Estimates from a network trained on simulations for real and hypothetical materials:

ML-r²SCAN run on rhombohedral Ba2SrC6O6N6 (R-3, rhombohedral) finished: εs = 8.2
ML-r²SCAN run on tetragonal SrMn2O4(101) slab (I41/a, tetragonal), from the bulk band edges finished: IP = 3.49 eV
ML-r²SCAN run on orthorhombic Sn7Hg8GeBi16 (Pmmn, orthorhombic), Hg–Sn antisite pair, charge: 0 finished: close anti-site pair energy = -0.05 eV
ML-r²SCAN run on ErCe (Cmcm), (001) surface finished: work function = 3.24 eV
ML-r²SCAN run on monoclinic SrZrSi2O7 (C2, monoclinic) (remark: without LO-TO splitting) finished: ω_max(Γ) = 1044 cm⁻¹
ML-r²SCAN run on hexagonal LaNi6Ga4 (P-6m2, hexagonal), point defect V_Ga^{0}, Ga-rich conditions finished: energy of formation = 2.13 eV
ML-r²SCAN+rVV10 run on amorphous Ag86Ge14 oxide (remark: a learned potential made the glass) finished: formation energy = -0.75 eV atom⁻¹
ML-r²SCAN run on rhombohedral CsNa2P11 (R32, rhombohedral), Na–Cs antisite pair, charge: 0 finished: close anti-site pair energy = 0.58 eV